Predictions of a model fitted to DFT (not calculations).

With ML-r²SCAN, we obtain for Ga6InAu [P3m1] an imaginary part of the interband dielectric function at 1.5 eV of 45.8.

Calculations on Ni3MgY2Sb2As2 [P-62m, hexagonal] with ML-r²SCAN yield an imaginary part of the interband dielectric function at 1.5 eV of 16.0.

With ML-r²SCAN, we obtain for SnGa4Au3Ca2 [P-4m2, tetragonal] an imaginary part of the interband dielectric function at 1.5 eV of 17.6.

Calculations on Zn6Mg5 [C2/m, monoclinic] with ML-r²SCAN yield an imaginary part of the interband dielectric function at 1.5 eV of 47.7.

With ML-r²SCAN, we obtain for La3ZnGa2 [Cmmm] an imaginary part of the interband dielectric function at 1.5 eV of 35.0.

With ML-r2SCAN+rVV10, we obtain for In4CdGeSe8 [R3m, rhombohedral] an imaginary part of the interband dielectric function at 1.5 eV of 1.63.

With ML-r²SCAN, we obtain for Co2YC2 [C2221, orthorhombic] an imaginary part of the interband dielectric function at 1.5 eV of 25.0.

With ML-r²SCAN, we obtain for Be9LaCa2 [P4/mmm, tetragonal] an imaginary part of the interband dielectric function at 1.5 eV of 19.9.

With ML-r²SCAN, we obtain for Mg5Cu3 [I4/mcm] an imaginary part of the interband dielectric function at 1.5 eV of 31.3.

Calculations on Co5SiP2 [P1] with ML-r2SCAN+rVV10 yield an imaginary part of the interband dielectric function at 1.5 eV of 30.1.

With ML-r²SCAN, we obtain for Ti2BeAl [P21/m, monoclinic] an imaginary part of the interband dielectric function at 1.5 eV of 24.6.

Calculations on Mg2NiZn2 [C2/m] with ML-r²SCAN yield an imaginary part of the interband dielectric function at 1.5 eV of 24.0.